Estimates, from a fitted model

# ML-estimated static dielectric constant; ML-estimated Debye temperature [K]; ML-estimated energy gap [eV]
Bi2BrO4Sc: 25.4, 290, 2.4
B3LaO10Sr4: 11.2, 400, 5.9
NiS13Se6 (R-3): 7.7, 190, 1.7
Br0.9CCl0.1S: 5.2, 160, 2.6
Bi6O11Ti: 60, 260, 3.0
CaGa2O16Se4: 7.7, 350, 4.4
Ba2LaTaSi2O10: 14.0, 400, 4.9
Cl5InSn: 15.1, 170, 3.8
Nd2O15Sb2WZn4: 19.1, 410, 3.6
Bi2O9Si3: 9.0, 390, 4.7
MgO6SrTi2: 223, 590, 3.4
Tm0.95Lu0.05MnO3: 17.1, 450, 1.2
Co2Ge0.95Si0.05O4: 9.9, 520, 3.3
Pr0.8Pb0.2O1.968: 21.2, 370, 2.7
Cd3O6Se: 10.6, 300, 3.2
Pb2Cu(ClSe)2 (I4/mmm): 36.4, 160, 1.1